Machine-learning estimates, not calculations

| crystal | functional | remark | reversible work per unit area to separate the interface into two free surfaces [J/m²] |
|---|---|---|---|
| interface between Ce(001) and Ti-terminated Ti2SnC(0001) | estimated r2SCAN+rVV10 | this method has passed no lab check, and failed one on pairs that react | 2.8 |